MgVRh4Ga2 (P4/mmm, No. 123) by ML-r2SCAN => resistivity at 300 K 38.8 μΩ cm
ordered Sr0.5Ca0.5B6 (Fm-3m, No. 225) by ML-PBEsol => resistivity at 300 K 14.0 μΩ cm
HoNiSi (P6_3/mmc, No. 194) by ML-r2SCAN => resistivity at 300 K 27.1 μΩ cm
PdIn5Fe6 (Cmmm, No. 65) by ML-r2SCAN => resistivity at 300 K 29.1 μΩ cm
Ta6Ti2Mn4Mo5 (I4/m, No. 87) by ML-PBEsol => resistivity at 300 K 31.7 μΩ cm
Sc5BeTe4 (I4/m, No. 87) by ML-r2SCAN => resistivity at 300 K 59 μΩ cm
Nb3Ge2 (R-3c, No. 167) by ML-r2SCAN => resistivity at 300 K 80 μΩ cm
ScAl8In2Ga2 (P-1, No. 2) by ML-PBEsol => resistivity at 300 K 16.3 μΩ cm
YV6Sn6 (Pmm2, No. 25) by ML-PBEsol => resistivity at 300 K 126 μΩ cm
Y5Zr3N8 (C2/m, No. 12) by ML-r2SCAN => resistivity at 300 K 16.6 μΩ cm
Mg3Zn2Ag2Pd (Pm, No. 6) by ML-r2SCAN => resistivity at 300 K 7.3 μΩ cm
ZrCoGe (Pnma, No. 62) by ML-r2SCAN => resistivity at 300 K 78 μΩ cm
Pr2CBr (P6_3/mmc, No. 194) by ML-r2SCAN => resistivity at 300 K 74 μΩ cm
YHfTe4Pd10 (P6, No. 168) by ML-PBEsol => resistivity at 300 K 74 μΩ cm
Sr3Pd7In2 (R-3m, No. 166) by ML-r2SCAN => resistivity at 300 K 22.4 μΩ cm
Hf2Zr3FeSb3 (I4/mmm) by ML-PBEsol => resistivity at 300 K 55 μΩ cm